These calculated values have been blurred a little, so none is exact.

For the HfSiO4(101) (zircon structure)/Cu(111) interface (remark: this method failed a lab check: a work of adhesion's change between two substrates), the work of separation at the approximate r²SCAN+rVV10 level of theory is about 1.1 J/m².
If approximate r²SCAN+rVV10 is used for the HfSiO4(100) (zircon structure)/Zr(0001) interface (remark: this method failed its lab check), the resulting work of separation is 1.67 J/m².
Question: For bilayer La2PI2, what is the work of separation in approximate r²SCAN+rVV10? Answer: about 0.06 J/m².
Next is a Bi2SiO5(100) (Cmc21)/CuCl(100) (F-43m) stack, where approximate r²SCAN+rVV10 puts the work of separation at 0.61 J/m².
Q: What is the approximate r²SCAN+rVV10 work of separation for Cu(001) on OsB2(210) (ruthenium diboride structure)? A: 3.30 J/m².
The work of separation obtained with approximate r²SCAN+rVV10 for a Ni(110) (Fm-3m)/YPt3(110) (Pm-3m) stack is 3.96 J/m².
Method: approximate r²SCAN+rVV10; property: work of separation; structure: P6/mmm ScB2(10-11) on I-42d CuBSe2(101) (remark: this method failed a lab check: work of separation); value: about 2.63 J/m².
The approximate r²SCAN+rVV10 value of the work of separation for a Re(10-10) (P63/mmc)/BaTe3(100) (P-421m) stack (remark: this method failed a lab check: work of separation) is about 2.11 J/m².
If you need the work of separation for the PbF2(111) (fluorite structure)/Ta(110) interface (remark: the interface didn't stay intact; this method failed its lab check), approximate r²SCAN+rVV10 gives 2.0 J/m².
Going by approximate r²SCAN+rVV10, the work of separation for the ZrO2-terminated BaZrO3(001) (cubic perovskite structure)/In(101) interface (remark: this method failed a lab check: a work of adhesion's change between two substrates) should be about 0.35 J/m².
Going by approximate r²SCAN+rVV10, the work of separation for a PtSi(101) (Pnma)/Lu2O3(110) (Ia-3) stack (remark: this method failed a lab check: work of separation) should be about 1.2 J/m².
[approximate r²SCAN+rVV10] The work of separation for a NbGe2(10-10) (P6222)/ScSb(100) (Fm-3m) stack is 2.0 J/m².
The table lists the approximate r²SCAN+rVV10 work of separation for a MgO(100) (Fm-3m)/Ca4As2O(001) (I4/mmm) stack as 1.1 J/m².
The approximate r²SCAN+rVV10 data give the work of separation for a Ba2ZnO3(010) (C2/c)/Rh2S3(100) (Pbcn) stack as about 0.3 J/m².
Method: approximate r²SCAN+rVV10; property: work of separation; structure: the B-terminated TaB2(0001) (aluminium diboride structure)/Pt(001) interface (remark: this method failed its lab check); value: about 4.76 J/m².
In the case of Cr(110) on Ta2O5(111) (B-type pentoxide structure) (remark: this method failed a lab check: a work of adhesion's change between two substrates), the work of separation from approximate r²SCAN+rVV10 is about 1.81 J/m².
